{"compound": "rhombohedral AgIn₅Zr₂(BO₃)₈", "space_group": "#148", "system": "(0001)-oriented surface", "method": "ML-DFT (r2SCAN)", "VBM depth below vacuum [eV]": 5.69}
{"compound": "Mn2Al5", "space_group": "P63/mmc", "system": "(0001) surface", "method": "ML-RPBE", "hydrogen adsorption energy calculated with the RPBE functional [eV]": -0.34}
{"compound": "In₂₃.₁Ge₆.₇Zn₅.₉Si₃.₅O₆₀.₉ glass", "method": "ML-r2SCAN+rVV10", "remark": "a learned potential made the glass", "modulus of elasticity [GPa]": 97}
{"compound": "monoclinic ZrAsO₄", "space_group": "#8", "system": "(0 1 0)-oriented surface", "method": "ML-DFT (r2SCAN)", "surface energy γ [J m-2]": 0.86}
{"compound": "Sr4MgIn6Hg", "space_group": "Pm", "method": "ML-DFT (r2SCAN)", "ΔH_f [eV/atom]": -0.53}
{"compound": "GaN(110) [F4̄3m] grown on AgSbF₆(110) [Ia3̄]", "method": "ML-r2SCAN+rVV10 with HSE06 band edges", "E_v(GaN) - E_v(AgSbF₆) [eV]": 1.13}
{"compound": "ZrCu5 on GaAs(001)", "method": "ML-r2SCAN with HSE06 band edges", "remark": "this method failed a lab check", "Φ_Bn [eV]": 0.47}
{"compound": "tetragonal HfTi₂O₆", "space_group": "#136", "system": "at 300 K", "method": "ML-DFT (r2SCAN)", "k_L (no isotope scattering) [W/mK]": 4.1}
{"compound": "tetragonal La₂MgZn₃Sc₄", "space_group": "#115", "method": "ML-DFT (r2SCAN)", "bulk modulus B_0 [GPa]": 55}
{"compound": "indium-germanium-antimony-selenium glass (16 at.% In, 20 at.% Ge, 12 at.% Sb and 52 at.% Se)", "method": "ML-DFT (r2SCAN)", "remark": "a learned potential made the glass", "ε(0)": 24.8}
{"compound": "BaAg2BiF8", "space_group": "Pmn21", "method": "ML-hybrid DFT (HSE06)", "estimated energy band gap [eV]": 0.07}
{"compound": "orthorhombic IrAlGe", "space_group": "#62", "system": "(0 0 1)-oriented surface", "method": "ML-BEEF-vdW, on RPBE's structures", "BEEF-vdW hydrogen adsorption energy E_ads [eV]": -0.25}